| Formula | Symmetry | System | Functional | Remark | Result |
|---|---|---|---|---|---|
| HfZr4C4 | I4/m | - | ML-DFT (r2SCAN) | - | free-carrier plasma frequency 3.65 eV |
| CsNa2Be6(BO3)5 | C2 | - | ML-DFT (r2SCAN) | - | isotope-pure κ_ph at T = 300 K, averaged over directions (BTE, r2SCAN) 1.63 W/(m·K) |
| RbBBi | P21 | (001)-oriented surface | ML-r2SCAN+rVV10 | - | surface formation energy 0.21 J/m2 |
| Y2Al4O9 | Pbam | (021)-oriented surface | ML-DFT (r2SCAN) | - | surface formation energy 1.45 J/m2 |
| BiScO3/BaSn0.5Ge0.5O3 on AgNbO3(001) | - | - | an ML model of a dielectric-dependent hybrid with spin–orbit coupling | this method failed a lab check | valence band offset E_v(first layer) − E_v(second layer) 1.16 eV |
| CuSbO3F | P-1 | - | ML-DFT (r2SCAN) | - | hole mass 11.9 m_e |
| Mo3Si(111) [Pm-3n]/4H SiC(10-10) | - | - | ML-r2SCAN+rVV10 with HSE06 band edges | this method failed a lab check | electron injection barrier 1.62 eV |
| SrHfO3(010) [Pnma]/LaGaO3(001) [Pnma] junction | - | - | ML-r2SCAN+rVV10 with HSE06 band edges | - | valence band offset E_v(film) − E_v(substrate) 0.09 eV |
| CaAl2O4 | C2/c | - | ML-DFT (r2SCAN) | - | ion-clamped dielectric constant 2.88 |
| Cmc21 K2Se3(110) on Pnma TiSi(001), fit 2 | - | - | ML-r2SCAN+rVV10 | this method failed a lab check | W_sep 1.27 J/m2 |
| MnCo5Ga6 | Immm | - | ML-DFT (r2SCAN) | - | incompressibility 150 GPa |
| Si0.09375Ge0.90625/Si0.9375Ge0.0625 heterostructure, pseudomorphic on GaAs(001) | - | - | ML-HSE06 with spin–orbit coupling | this method failed a lab check | valence band offset E_v(first layer) − E_v(second layer) 0.49 eV |
| Yb3BiO | Pm-3m | - | ML-DFT (r2SCAN) | - | incompressibility 64 GPa |
| InGaTe | R-3m | Te vacancy diffusion, path: the easiest | ML-r2SCAN+rVV10 on a learned potential's paths | - | activation energy for migration 1.16 eV |
| Hg3Ga2Se6 | R3 | at 300 K | ML-DFT (r2SCAN) | - | κ_L (isotopically pure) 0.51 W/(m·K) |
| CuMnSnF6 | P-31c | - | ML-r2SCAN+U | - | m_e* 0.71 m_e |
| CaZn4Al2 | I4/mmm | - | ML-DFT (r2SCAN) | - | estimated bandgap energy 0.00 eV |
| Zr3Ru3Pt2 | Pmmm | (111)-oriented surface | ML-DFT (r2SCAN) | - | surface formation energy 2.33 J/m2 |
| bilayer InTeI | - | - | ML-r2SCAN+rVV10 | this method failed a lab check | work of separation W_sep 0.197 J/m2 |
| AuRhMnSe3 | Cmcm | - | ML-DFT (r2SCAN) | - | enthalpy of formation -0.44 eV per atom |
| glassy Sn49As34S17 | - | - | ML-r2SCAN+rVV10 | a learned potential made the glass | density (d) 5.40 g/cm^3 |
| AlMoS4 | Cmmm | (311)-oriented surface, from the bulk band edges | ML-hybrid DFT (HSE06) | - | ionisation energy 6.33 eV |
| ordered Hf0.5Ti0.5O2 | I41/a | Al_Hf defect | ML-r2SCAN with HSE06 band edges | further charges may be stable | (-/0) thermodynamic transition level above the valence band edge 0.87 eV |
| glassy Se64Si20Ge16 | - | - | ML-r2SCAN+D3 | a learned potential made the glass | formation energy per atom (ΔE_f) -0.30 eV per atom |
| CuMg2WO6 | C2 | - | ML-DFT (r2SCAN) | - | ion-clamped dielectric constant 4.58 |
| glassy Si60Te21Ga19 | - | - | ML-r2SCAN+rVV10 | a learned potential made the glass | density (d) 4.07 g/cm^3 |
| glassy SiO2-SrO-MgO (molar ratio 69:27:4) | - | - | an ML model of a learned potential | - | mass per unit volume 2.94 g/cm^3 |
| NaB4C2N3 | Cmcm | neutral N vacancy, N-rich | ML-DFT (r2SCAN) | - | formation enthalpy 7.08 eV |
| Ir(111) on ZnTiO3(0001) (ilmenite structure) | - | - | ML-r2SCAN+rVV10 | this method failed a lab check | W_sep 1.13 J/m2 |
| Gd5Cl6O4 | P63/mmc | Cl migration by the vacancy mechanism, charge: -1, path: the easiest | ML-r2SCAN+rVV10 on a learned potential's paths | - | activation energy for migration 0.94 eV |
| ordered Mg0.5Cd0.5Te | Pmn21 | Li_Cd defect | ML-DD-RSH-CAM | further charges may be stable | (-/0) thermodynamic transition level above the valence band edge 0.25 eV |
| Ag2MnSiSe4 | I-42m | - | ML-hybrid DFT (HSE06) | - | ion-clamped dielectric constant 6.37 |